formula & space group & functional & result \\
\hline
tetragonal Ti5NbMn4 & No. 123 & ML-DFT (r2SCAN) & plasma frequency 4.2 eV \\
monoclinic Sr8CuRu2 & No. 12 & ML-DFT (r2SCAN) & plasma frequency 1.9 eV \\
orthorhombic Sr2In3 & No. 43 & ML-DFT (r2SCAN) & plasma frequency 2.6 eV \\
hexagonal AlIrO2 & No. 187 & ML-DFT (r2SCAN) & plasma frequency 6.3 eV \\
tetragonal Sc5ZrCu4 & No. 123 & ML-DFT (r2SCAN) & plasma frequency 3.9 eV \\
Zr2Mn3Al & P63mc & ML-DFT (r2SCAN) & plasma frequency 1.6 eV \\
orthorhombic Sc3ZnN & No. 63 & ML-DFT (r2SCAN) & plasma frequency 2.3 eV \\
AlGa4Ni5Ru3Pt5 & Cmmm & ML-r2SCAN, from the Fermi surface & mean plasma frequency 3.2 eV \\
monoclinic Y2Co2Al3 & No. 12 & ML-DFT (r2SCAN) & plasma frequency 2.9 eV \\
orthorhombic Ta27Tc21MoPd14 & No. 72 & ML-DFT (r2SCAN) & plasma frequency 2.8 eV \\
trigonal NiGeCrO6 & No. 163 & ML-r2SCAN+U & plasma frequency 1.1 eV \\
tetragonal YPd5Ga & No. 123 & ML-DFT (r2SCAN) & plasma frequency 4.5 eV \\
rhombohedral Bi8C3OS3 & No. 166 & ML-DFT (r2SCAN) & plasma frequency 2.6 eV \\
orthorhombic Sc12Cu5Bi & No. 71 & ML-DFT (r2SCAN) & plasma frequency 1.5 eV \\
rhombohedral TiIn6B3Pd8 & No. 146 & ML-DFT (r2SCAN) & plasma frequency 2.9 eV \\
MgNi3B2 & P6422 & ML-DFT (r2SCAN) & plasma frequency 1.6 eV \\
orthorhombic Ca2Mg2Ti3Sn & No. 65 & ML-DFT (r2SCAN) & plasma frequency 2.1 eV \\
La3Mg3Ru2 & P4/mmm & ML-DFT (r2SCAN) & plasma frequency 3.4 eV \\
tetragonal Sc2Rh6P & No. 81 & an ML model of the bands' velocities (r2SCAN, with PBEsol's spin-orbit correction) & plasma energy in r2SCAN 3.0 eV \\
Ni2Bi3S & Pm & ML-DFT (r2SCAN) & plasma frequency 4.0 eV \\
tetragonal TiTa5Mn4 & No. 123 & ML-DFT (r2SCAN) & plasma frequency 4.0 eV \\
Ni4Zn3Ga & Pmma & ML-DFT (r2SCAN) & plasma frequency 5.4 eV \\
monoclinic Mg8Pt2Ga & No. 12 & ML-DFT (r2SCAN) & plasma frequency 5.1 eV \\
hexagonal Ca2MgPd4Ga3 & No. 194 & ML-DFT (r2SCAN) & plasma frequency 5.1 eV \\